Formula; Symmetry; Method; Maximum phonon gap width Δω_max [cm⁻¹]
monoclinic Gd2O6U; C2/m, no. 12; ML-r²SCAN+rVV10; 2
orthorhombic Au2S6TaTi; Cmcm, no. 63; ML-r²SCAN+rVV10; 14